Rough figures, taken from calculations and perturbed at random.

Note that the approximate r2SCAN+rVV10 interfacial work of separation for cubic Na2Se(111) with a hexagonal Zr5Al3C(0001) overlayer (remark: this method failed a lab check: work of separation) is about 1.1 J m-2.
The approximate r2SCAN+rVV10 number for the interfacial work of separation of wurtz-stannite Cu2MgSiS4(110) with a cubic ZnGa2O4(111) overlayer is about 1.7 J m-2.
Property: interfacial work of separation; system: In(101) on AlPO4(10−12) (berlinite structure) (remark: this method failed a lab check: a work of adhesion's change between two substrates); approximate r2SCAN+rVV10 value: about 0.20 J m-2.
The predicted interfacial work of separation for tetragonal CuMnAs(001) with a monoclinic NbSb2(20-1) overlayer, using approximate r2SCAN+rVV10, is about 1.87 J m-2.
If approximate r2SCAN+rVV10 is used for tetragonal PtS(100) with an orthorhombic V2MoO8(010) overlayer, the resulting interfacial work of separation is about 1.11 J m-2.
